Estimates, from a fitted model

# ML-estimated band gap [eV]; ML-estimated highest phonon frequency [cm^-1]
Fm-3m Hg$_{0.08}$Zn$_{0.92}$O: 3.04 520
GeS$_{0.56}$Se$_{0.44}$: 1.37 300
CrBi$_2$Cl$_2$O$_{11}$: 2.95 1200
Ga$_{0.99}$Co$_{0.01}$Te$_{0.01}$As$_{0.99}$: 1.37 270
Na$_2$Si$_{1.88}$Ge$_{0.12}$O$_5$: 6.42 1100
Nd3.75La0.25InSbS9: 2.02 360
R-3m KDySe$_2$: 3.10 180
Na$_{0.25}$Rb$_{0.75}$TbZnTe$_3$: 1.67 190
Ba$_{0.35}$Cu$_{0.5}$GePb$_{1.4}$S$_4$: 1.68 420
Imma Ba3SnO0.3S0.7: 0.49 230
SmCd$_2$Ag$_5$S$_6$: 1.67 310
Zn$_{0.24}$Cd$_{2.76}$As$_2$: 0.29 220
CuNbO$_2$: 1.19 700
C2/c ErLuO$_3$: 5.80 640
Ti$_{0.3}$Ta$_{0.7}$WO$_4$: 0.95 820
GaAs$_{0.39}$Sb$_{0.61}$: 0.71 260
Ta2Cu3O8: 2.53 840
Li$_{0.5}$Sn$_{0.4}$Ge$_{0.6}$Pb$_{1.75}$S$_4$: 1.88 450
Tm$_{0.24}$In$_{0.72}$Te: 0.36 160
Rb$_2$Ga$_3$AgSe$_6$: 1.92 280
Ce$_3$GaS$_6$: 1.91 350
P-3c1 H$_3$Yb: 1.87 1600
C2/m K$_2$Y$_2$P$_2$Se$_9$: 2.20 430
Fm-3m Sb$_{0.1}$Bi$_{0.9}$F$_3$: 4.09 500